Estimates, from a fitted model

For each compound: ML-estimated bandgap [eV]; ML-estimated heat conductivity [W/(m K)]
IrI3: 1.5 2.01
Pr3Si2Te8I: 1.2 0.54
Sn0.01Ba0.99BrI: 5.4 0.70
Cs2Ru0.12Re1.88S5: 1.1 0.99
Ti0.9457V0.0193P0.068O1.967: 3.2 4.02
Ge0.997Se0.9O0.1: 1.2 1.13
ZnBiGdO6: 2.4 2.83
Y1.8Eu0.2O3: 4.6 5.8